Output of a DFT surrogate for known or invented materials

Compound  Symmetry  Case  Functional  Remark  Result
Mo2C on InAs(001)  -  -  ML-r2SCAN  -  interfacial energy per unit area (γ_int) 1.53 J m⁻²
amorphous Si48Ti36Sr16 oxide  -  -  ML-r2SCAN  a learned potential made the glass  total dielectric constant (electronic + ionic) 10.3
SnBe2SiAs4  I-4, #82  silver incorporated on the tin sublattice, at the defect's most favorable μ limit  ML-r²SCAN with HSE06 band edges  further charges may be stable  defect formation energy with EF halfway between the VBM and CBM 1.71 eV
BaRh2SnGe  I4mm  neutral Ba vacancy, Ba-rich  ML-r2SCAN  -  ΔEf 3.49 eV
Cu2Ta (311) surface  Fddd, #70  -  an ML model of the study of adsorption in HSE06 (starting from r²SCAN's structures)  -  HSE06 adsorption energy of H -0.88 eV
Si–Zn–O glass (22.2 at.% Si, 16.7 at.% Zn and 61.1 at.% O)  -  -  ML-r²SCAN+rVV10  a learned potential made the glass  modulus of elasticity 68 GPa
AuPS4  P-1, #2  -  ML-r²SCAN and r²SCAN+rVV10  -  εs 6.6
Nb(110) on Sc-terminated ScB2(0001)  -  -  ML-r²SCAN+rVV10  this method failed a lab check  work of separation (WoS) 3.47 J m⁻²
GaP/SiGe (Ge content 31.25%) on a (110) GaAs substrate  -  -  ML-HSE06+SOC  this method failed a lab check  band offset CBM(Si0.6875Ge0.3125) − CBM(GaP) -0.34 eV
Th2La2O7  C2/m, #12  nitrogen incorporated on the oxygen sublattice  ML-r²SCAN with HSE06 band edges  further charges may be stable  ε(0/+1) − Ev 1.63 eV
Ba3GeO5  I4/mcm, #140  -  ML-r2SCAN  -  B0 76 GPa
Ga2RhTi3 (113) surface  P4/mmm, #123  -  ML-r2SCAN  -  E_vac − EF 4.18 eV
La3Mg2RhZn3  P4/mcc  -  ML-r2SCAN  -  elastic shear modulus 21.7 GPa
Cs2AgP  Cmcm  (113) surface, from the bulk band edges  ML-HSE06  -  E_vac − E_VBM 2.45 eV
Y–Ge–O glass (21 at.% Y, 15.8 at.% Ge and 63.2 at.% O)  -  -  ML-r²SCAN+rVV10  a learned potential made the glass  energy of formation from the elements -2.95 eV per atom
ZrYCsO4  Pbcm, #57  -  ML-HSE06  -  estimated VBM–CBM gap 5.11 eV